Pt9In2Sb (space group P4/mmm)
functional: ML-DFT-r2SCAN
max. plasma freq.: 2.6 eV

Rb3Mn8Cl5F14 (space group P-3m1)
functional: ML-optB86b-vdW
maximum local moment m_max: 4 μB

SrYNb2Al3Ga2 (space group R-3m)
functional: ML-DFT-r2SCAN
bare Drude plasma energy: 2.8 eV

VMn5Al4 (space group P4/mmm)
functional: ML-DFT-r2SCAN
density: 5.1 g cm⁻³

Rb3Ba4(CO3)3F5 (space group P6_3mc)
functional: ML-DFT-r2SCAN
effective mass of electrons in the (001) plane: 1.3 mₑ

CuGeSe3 (space group C2/m)
functional: ML-r2SCAN and r2SCAN+rVV10
highest LO frequency of the IR-active modes: 302 1/cm

Mn4Te3S (space group P-6m2)
functional: ML-DFT-r2SCAN
largest local spin moment inside an integration sphere: 4.3 μB

Y4Sc6Pt3Rh12 (space group P2_1/m)
functional: ML-DFT-r2SCAN
rms electron group velocity at EF: 4.0 ×10⁵ m/s